Estimated by a model fitted to DFT

silicon, nearest-neighbor pair of a Na_i interstitial and an extra, interstitial H atom by ML-HSE06 (remark: shallow levels aren't counted) => ε(+2/0) − E_V 0.14 eV
β-Ga2O3, Te_O substitution paired with a Fe interstitial by ML-estimated HSE06 (remark: shallow levels aren't counted) => CBM-referenced depth of ε(+4/+2) 3.09 eV
4H-SiC, complex of a single Sc atom replacing C and the Cl-on-C substitution at nearest-neighbour separation by ML-predicted HSE06 (remark: shallow levels aren't counted) => transition level above valence band (+4/+3) 0.16 eV
monoclinic ZrO2, 1NN complex of an interstitial Li atom with the Mg_Zr substitutional defect by ML-HSE06 => binding energy of the complex formed via Mg_Zr(0) + Li_i(+1) → Mg_Zr–Li_i(+1) 0.53 eV
α-quartz SiO2 (P3221), extra N atom between lattice sites as a nearest neighbour of the Mg_Si substitutional defect by ML-HSE06 => defect-pair binding energy for Mg_Si(0) + N_i(+1) → Mg_Si–N_i(+1) 3.31 eV
polar orthorhombic HfO2, Mn_i interstitial beside S at an O site by ML-HSE06 (remark: shallow levels aren't counted) => depth of the +6/+5 level below the CBM 5.11 eV
α-Al2O3, Sn on Al's site next to Zr on Al's site by ML-predicted HSE06 (remark: shallow levels aren't counted) => transition level above valence band (0/-1) 6.63 eV
rhombohedral LaAlO3, silicon on the lanthanum site beside chlorine substituting for oxygen by ML-HSE06 (remark: shallow levels aren't counted) => ε(+2/0) − E_V 4.46 eV
cubic diamond (C), Si on C's site next to interstitial F by ML-estimated HSE06 (remark: shallow levels aren't counted) => thermodynamic charge transition level (0/-1) from the valence band 0.77 eV
LiTaO3, Ga atom at an interstitial site with charge +3, rhombohedral by estimated HSE06 => hopping barrier for long-range diffusion 1.93 eV
hexagonal GaN, Cd substituting for Ga in the first coordination shell of Zr on the Ga sublattice by surrogate HSE06 => neutral binding energy 3.29 eV
TiO2 (I41/amd), P migration by the interstitial mechanism, anatase, charge +3 by ML-r2SCAN => diffusion barrier 1.68 eV